Formula & Functional & Remark & n-type Schottky barrier [eV] \\
\hline
monolayer α-In$_{2}$Se$_{3}$ (octahedral In down)/Ga(010) interface & ML-r2SCAN+rVV10 with HSE06 band edges & this method failed a lab check & -0.27 \\